# A fitted model's guesses for known or invented materials

Calculations on monolayer GaTe on NbSe2 with ML-r2SCAN+rVV10 yield an unrelaxed work of separation W_sep of 0.26 J m-2.